- calcium metatantalate [Pnma, No. 62]: ML-r2SCANh (remark: without LO-TO splitting) maximum zone-center phonon frequency (no LO-TO splitting) 928 cm-1
- 2L-SnSb2Te4: ML-r2SCAN+rVV10 (remark: this method failed a lab check) work of separation 0.326 J m⁻²
- Y3Au2 on top of AlGaN2(000-1): ML-r2SCAN with HSE06 band edges (remark: this method failed a lab check) electron Schottky barrier 1.75 eV
- ULi4O5 [C2/c, No. 15]: ML-DFT-r2SCAN (remark: without LO-TO splitting) maximum zone-center phonon frequency (no LO-TO splitting) 726 cm-1
- La3Mg2ZnTeN2 [Pmma], neutral Zn vacancy, Zn-rich: ML-DFT-r2SCAN formation energy 0.92 eV
- magnesium selenide–Al0.5Ga0.5As0.4375Sb0.5625 heterointerface, (001) orientation, at the in-plane lattice constant of InAs: ML-HSE06 + SOC (remark: this method failed a lab check) conduction band discontinuity ΔEc (positive if higher in Al0.5Ga0.5As0.4375Sb0.5625) -0.10 eV
- SnGa2NiO6 [C2/c, No. 15], temp. 300 K: ML-r2SCAN+U lattice thermal conductivity κl in the absence of isotopic disorder 19.6 W/m·K
- Y27MgB53 [P-6m2], (10-11) surface: ML-DFT-r2SCAN surface energy 1.94 J m⁻²